MgZnTe2 (R3m), (11-20) surface by ML-r²SCAN+rVV10 => E_vac − E_VBM 5.72 eV
crystalline Nb3Ca electrode on amorphous Al2O3, with 2 O/nm² at the interface by ML-DFT-r2SCAN (remark: a learned potential made the glass) => rigid work of separation 3.13 J/m²
CaSc2Au9 (P4/mmm) by ML-DFT-r2SCAN => predicted band gap Eg 0.00 eV
LiEuGe2 (Pnma) by ML-DFT-r2SCAN => room-temperature resistivity 63 μΩ-cm
Na3In4AgTe5Se3 (C2/c) by ML-r²SCAN+rVV10 (remark: without LO-TO splitting) => highest-frequency Γ mode without LO–TO splitting 220 1/cm
Zr2SnGeSbTe (P4mm, tetragonal) by ML-DFT-r2SCAN => bulk modulus 95 GPa
Ag8Th3ZrTe12 (C2, monoclinic) by ML-DFT-r2SCAN => shear modulus of elasticity 14.4 GPa
cubic TmTl (110)/tetragonal Cu2CdSiTe4 (110) stack, fit 2 by ML-r²SCAN+rVV10 (remark: this method failed a lab check) => separation work 1.39 J/m²
NiLaGaO4 (Imma, orthorhombic) by ML-r²SCAN+U (remark: without LO-TO splitting) => highest-frequency Γ mode without LO–TO splitting 714 1/cm
Sm3Cu6Si2B4C3 (I4/mmm) by ML-DFT-r2SCAN => enthalpy of formation -0.42 eV per atom
Ra2ScThO6 (Fm-3m) by ML-DFT-r2SCAN => predicted band gap Eg 2.46 eV
ZnBe7Te8 (F-43m), Te on Be's site by ML-r²SCAN+rVV10 with HSE06 band edges (remark: further charges may be stable) => (+1/0) donor level above the valence band 0.54 eV
Pu3NH2 (R-3m, rhombohedral) by ML-DFT-PBEsol => shear modulus of elasticity 49 GPa
amorphous Ti47Zr34Al11Fe8 oxide by ML-r²SCAN with HSE06's shift (remark: a learned potential made the glass; this method failed a lab check) => predicted optical band gap Eg from the Tauc plot 4.14 eV
orthorhombic SiSe2 (010)/tetragonal SnO2 (110) stack, fit 2 by ML-r²SCAN+rVV10 with HSE06 band edges => valence-band offset (SiSe2 minus SnO2) 2.36 eV
glassy strontium-silicon (84 at.% Sr and 16 at.% Si) by ML-r²SCAN+rVV10 (remark: a learned potential made the glass) => gravimetric density 3.07 g/cm³
Pu2In2WBr7Cl7 (P-3m1) by ML-r²SCAN+rVV10 => conduction-band effective mass 16.1 m_e
Na2Mn(CO3)(PO4) (P-1) by ML-r²SCAN+U => conduction-band effective mass 3.1 m_e
tetragonal In2S3 (001)/rhombohedral MgCN2 (01-12) stack by ML-r²SCAN+rVV10 with HSE06 band edges => valence-band offset (In2S3 minus MgCN2) 0.15 eV
Ba3YHfAgS7 (Cmm2) by ML-r²SCAN+rVV10 => enthalpy of formation -2.08 eV per atom
Mn2SnS6 (Pc) by ML-r²SCAN+rVV10 => mean linear CTE at room temperature 10.4 ×10⁻⁶ K⁻¹
SnSe2 (P3_121, trigonal), (10-13) surface plane by ML-DFT-r2SCAN => surface energy σ 0.27 J/m²
Nb22.7Sr10.2O67.1 glass by ML-r²SCAN+rVV10 (remark: a learned potential made the glass) => energy of formation ΔEf -3.03 eV per atom
Hf (P6_3/mmc, hexagonal), isolated Ru solute atom by ML-DFT-r2SCAN => E_sol relative to the pure solute element 0.50 eV